Estimated by a model fitted to DFT

Crystal  Space group  System  Method  Remark  Result
C-type Y2O3  -  As_O-V_Y complex  surrogate HSE06  shallow levels aren't counted  thermodynamic charge transition level (-2/-3) from the valence band 3.74 eV
bulk 2H-WS2  -  Re_W-V_W complex  ML-estimated HSE06  -  E_B (neutral) 1.45 eV
MgO  Fm-3m  Ge on the Mg sublattice paired with one Cu atom in an interstitial position at nearest-neighbour distance  ML-predicted HSE06  -  binding energy at E_F = the conduction band's bottom 1.12 eV
wurtzite ZnO  -  Si on Zn's site next to interstitial Cr  ML-estimated HSE06  -  fixed-charge binding energy for Si_Zn(+2) + Cr_i(0) + e⁻ → Si_Zn–Cr_i(+1) 0.19 eV
o-HfO2  Pca21  Se substituting for O and the C-on-Hf substitution side by side  ML-HSE06  -  binding energy (positive if they attract) (C_Hf(0) + Se_O(+2) → C_Hf–Se_O(+2)) 2.93 eV
alpha-Al2O3  R-3c  Be on Al's site next to interstitial C  surrogate HSE06  shallow levels aren't counted  transition level above valence band (-1/-2) 5.96 eV
SiC  F-43m  indium migration by the vacancy mechanism, 3C, on Si's site, paired with a vacancy of Si, charge +1  ML-r2SCAN  -  energy barrier for diffusion (excluding formation) 6.88 eV
baddeleyite (ZrO2)  -  complex of a Ga atom occupying a Zr site and S replacing an O atom  estimated HSE06  -  binding energy of the complex formed via Ga_Zr(-1) + S_O(0) → Ga_Zr–S_O(-1) 1.25 eV